melt-quenched amorphous Ge₁₉As₄₀Te₁₆S₂₅ by an ML model of a learned potential -> mass density 4.19 g/cc
Tl₄Cu₃CdF₁₂ in Im3̄ by ML-r2SCAN -> static k value 22.3
K2GaF5 in P4/mmm, (101) surface, from the bulk band edges by ML-r2SCAN -> E_vac − E_VBM 8.01 eV
amorphous SiO2/HfO2 with an oxide layer of 75% Nb and 25% Tl by ML-r2SCAN (remark: a learned potential made the glass; this method failed a lab check; the HfO2 is largely crystalline) -> shift in threshold voltage -0.426 V
Sr2Al2Te5 in P1 by ML-r2SCAN -> ΔE_f -1.17 eV atom⁻¹
Zn₄BeS₅ in I4̄, (210) facet, from the bulk band edges by ML-HSE06 -> E_vac − E_VBM 6.80 eV
Fe₂Ni₃Zn in Cmmm by ML-r2SCAN -> ω_p 5.88 eV
melt-quenched amorphous Ge₃₅As₁₄Se₅₁ by ML-r2SCAN+D3 (remark: a learned potential made the glass) -> predicted bandgap energy with band tails omitted 1.49 eV
V₃Al deposited on amorphous ZrO₂ by ML-r2SCAN (remark: a learned potential made the glass; this method failed a lab check) -> Φ_m,eff 3.90 eV
HgCd₂Te₂Se in Cmc2₁, indium substituting for cadmium by ML-r2SCAN+rVV10 with HSE06 band edges (remark: further charges may be stable) -> transition level ε(+1/0) measured from the VBM 1.00 eV
Mg₂Cd₃B₂Se₈ in Cmmm by ML-HSE06 -> electronic dielectric constant 5.74
amorphous Ga11Sb13Ge4Se72 by ML-r2SCAN+D3 (remark: a learned potential made the glass) -> energy of formation (E_form) -0.20 eV atom⁻¹
C10H6N8 in P21/c by ML-GW (G0W0 from r2SCAN) -> predicted band gap E_g 4.88 eV
LiMn7Al2Ga4Sb2 in P3m1 by ML-r2SCAN -> predicted band gap E_g 0.00 eV
K₄SrHfZrPbF₁₆ in I4̄ by ML-PBE0 (remark: without LO-TO splitting) -> highest phonon wavenumber at q = 0 (without LO–TO splitting) 524 1/cm
melt-quenched amorphous Y₀.₉₂Al₀.₀₈O₀.₅₇₁N₀.₆₁₉ by ML-r2SCAN+rVV10 (remark: a learned potential made the glass) -> mass density 4.92 g/cc
Si₀.₉₃₇₅Sn₀.₀₆₂₅/Si₀.₉₀₆₂₅Sn₀.₀₉₃₇₅ heterostructure grown on Ge(001) by ML-HSE06+SOC (remark: this method failed a lab check) -> ΔE_c (Si₀.₉₀₆₂₅Sn₀.₀₉₃₇₅ relative to Si₀.₉₃₇₅Sn₀.₀₆₂₅) 0.08 eV
ZnAl₂HfN₄ in Pc by ML-r2SCAN -> static k value 10.5
Ni in Fm-3m, dilute Rh solute by ML-r2SCAN -> impurity solution energy relative to its pure element 0.18 eV
amorphous SiO₂/HfO₂ gate stack with 75% Tl–25% La oxide dipole layer by ML-r2SCAN (remark: a learned potential made the glass; this method failed a lab check; the HfO2 is largely crystalline) -> shift in threshold voltage -1.061 V
ordered Ba₀.₅Ca₀.₅ZnOSe in P3m1, (112̄0) facet by ML-r2SCAN -> surface energy σ 0.58 J/m²
DyPt₄Pd₄ in P6₃/mmc, (0001) facet by ML-RPBE -> E_ad of C using RPBE 2.27 eV
CsTlTeSI₆ in P3̄1c, (21̄1̄4) facet by ML-r2SCAN+rVV10 -> E_vac − E_VBM 5.95 eV
Fr₂Cs₂GePbF₁₂ in P2₁/c by ML-r2SCAN -> static k value 7.0
HfSnS2 in P63/mmc by ML-r2SCAN+rVV10 -> G 25.6 GPa
amorphous Sc₀.₇Hf₀.₃O₁.₄₁N₀.₁₆ on InGaAs₂ by ML-r2SCAN with hybrid band edges (remark: a learned potential made the glass; this method failed a lab check) -> electron barrier height 2.63 eV
Ca₃Gd₄Y₂HfZr₂S₁₈ in P2₁2₁2₁ by ML-r2SCAN+rVV10 -> predicted band gap E_g 1.88 eV
CoIn₂Sn in P4₂mc by ML-r2SCAN -> predicted band gap E_g 0.00 eV
Fr₅Se₃ in I4/m, (121) facet by ML-r2SCAN -> surface energy σ 0.18 J/m²
SrCe₂ZnS₅ in I4/mcm, (101) facet, from the bulk band edges by ML-r2SCAN -> E_vac − E_VBM 4.72 eV
PNTe in P1 by ML-HSE06 -> predicted band gap E_g 0.93 eV
Sb₂Zn in P3̄m1, (0001) facet by ML-r2SCAN+rVV10 -> work function Φ 4.57 eV